Estimated by a model fitted to DFT

We ran ML-predicted r2SCAN+rVV10 on NbPd3(001) (I4/mmm)/YN(100) (Fm-3m) (remark: this method failed a lab check: work of separation) and found that its ideal work of separation (W_sep) is 2.17 J m-2.

When LaZn5(10-10) (P6/mmm)/PrOI(001) (P4/nmm) is calculated with ML-predicted r2SCAN+rVV10 (remark: this method failed a lab check: work of separation), the ideal work of separation (W_sep) is 0.46 J m-2.

We ran ML-predicted r2SCAN+rVV10 on Im-3m Fe(110) on Pm-3n W(100) and found that its ideal work of separation (W_sep) is 5.36 J m-2.

When Cr2AlC(0001) (P6_3/mmc)/IrSi(101) (Pnma) is calculated with ML-predicted r2SCAN+rVV10, the ideal work of separation (W_sep) is 4.72 J m-2.